Estimates, from a fitted model

Each compound, then its ML-estimated fundamental band gap [eV]
Li$_{0.96}$Cu$_{0.04}$AlTe$_{2}$ | 2.83
In$_{0.2}$Ga$_{1.8}$Se$_{3}$ | 2.27
CdS$_{0.03}$Te$_{0.97}$ (space group #216) | 1.47
Rb5Dy2Bi3S10 | 1.65
AgScPbTe$_{2.6}$Se$_{0.4}$ | 0.46
AlN$_{0.85}$Sn$_{0.15}$ (space group #186) | 3.37
Mg$_{0.92}$Be$_{0.08}$GeP$_{2}$ | 2.07
TeCu$_{2}$CdO$_{6}$ | 2.43